These calculated values have been blurred a little, so none is exact.

We consider Se for Ge in plane 1 (site 2, with 3 Ti, 2 Ge and 1 Si as neighbours) at a contact of amorphous Ti0.50(Si,Ge)0.50 on Si0.5Ge0.5, sample 2, for which the approximate r²SCAN (VASP, relaxed) bulk-to-site segregation energy is -2.4 eV.
In approximate r²SCAN (VASP, relaxed, spin orbit: False), the bulk-to-site segregation energy associated with Sb for Ge in plane 1 (site 3, with 1 Ti and 3 Si as neighbours) at a contact of amorphous Ti0.50(Si,Ge)0.50 on Si0.5Ge0.5, sample 21 is -1.01 eV.
The short answer is that the approximate r²SCAN (VASP, unrelaxed, k points: 2, spin: False) bulk-to-site segregation energy for As for Si in the film (site 2, with 4 Co and 2 Si as neighbours) at a contact of amorphous Co0.50Si0.50 on Si, sample 1 is -0.06 eV.
For As substituting for Si in the amorphous Ti0.50(Si,Ge)0.50 contact film on Si0.5Ge0.5 (site 7 with 7 Ti, 2 Ge and 1 Si neighbors, wide sample 3), the bulk-to-site segregation energy at the approximate r²SCAN (VASP, relaxed) level of theory is about -1.0 eV.
Using approximate r²SCAN (VASP, relaxed), we find that the bulk-to-site segregation energy for the indium impurity occupying silicon site 3 in plane 5, surrounded by 4 Si, at an amorphous Ti0.50Si0.50 contact on silicon (sample 8) is -0.02 eV.
